# Approximate values from a learned model for real and hypothetical materials

Task: estimate the ML-r2SCAN result for Na₂Hf₃N₄ (R3̄m).
Answer: bulk modulus 93 GPa

Task: estimate the ML-r²SCAN+rVV10 with HSE06 band edges result for a film of Cr(110) on SrO(001).
Answer: electron barrier 1.60 eV

Q: What does ML-r²SCAN+rVV10 give for the (11-23) surface of LaHf6CrGe12 (R3)?
A: The work function is 4.19 eV.

Task: estimate the ML-r2SCAN result for YbCu on amorphous Al2O3 (remark: a learned potential made the glass).
Answer: unrelaxed work of separation 2.67 J/m²

Q: What does ML-r2SCAN give for MgPd₅Bi (P4/mmm)?
A: The shear modulus is 43.3 GPa.

Q: What does ML-r2SCAN give for amorphous Sn63Ga20Zn9P8 oxide (remark: a learned potential made the glass)?
A: The static dielectric constant is 13.2.

Q: What does ML-r2SCAN give for Na₃Sc₂PuS₆ (C2/m) (temperature: 300)?
A: The mean lattice thermal conductivity with one isotope of each element at 300 K by the Boltzmann equation in r2SCAN is 3.2 W/(m K).

Task: estimate the ML-r²SCAN+rVV10 result for Rb2Au2ZrSe4 (C222).
Answer: predicted band gap 1.50 eV

Task: estimate the ML-r2SCAN result for the (101̄1) surface of Bi₂S₃ (P31c).
Answer: surface energy 0.31 J/m²

Task: estimate the ML-r2SCAN result for Cr₂Ni₉Rh (P4/mmm).
Answer: plasma frequency 3.73 eV

Task: estimate the ML-r2SCAN result for Ba₃Mg₂Ga₄ (C2/m).
Answer: plasma frequency 2.38 eV

Task: estimate the ML-r²SCAN with hybrid band edges result for an a-Sr₀.₆Si₀.₄O₁.₂N₀.₁₃ gate dielectric on 4H-SiC (remark: a learned potential made the glass; this method failed a lab check).
Answer: electron barrier 0.85 eV

Task: estimate the ML-r2SCAN result for RhTc₂O₆ (P3̄1m).
Answer: plasma frequency 2.37 eV

Q: What does ML-r2SCAN give for the (101̄1) surface of V₂CdN (P6₃/mmc)?
A: The surface energy is 1.63 J/m².

Q: What does ML-r²SCAN with HSE06 band edges give for the BeAu/AlGaSb₂(001) contact (remark: this method failed a lab check)?
A: The electron barrier is 0.52 eV.

Task: estimate the ML-HSE06+SOC result for Ga₀.₁₈₇₅Al₀.₈₁₂₅P/In₀.₀₆₂₅Al₀.₃₁₂₅Ga₀.₆₂₅As on Al₀.₁₈₇₅Ga₀.₈₁₂₅P(001) (remark: this method failed a lab check).
Answer: hole barrier from the first layer into the second -1.06 eV